Rough figures, taken from calculations and perturbed at random

{"formula": "monoclinic HfO2", "case": "F at a site normally held by O adjacent to a single O vacancy", "xc": "approximate HSE06", "-1/-2 ionization level above the VBM [eV]": 5.61}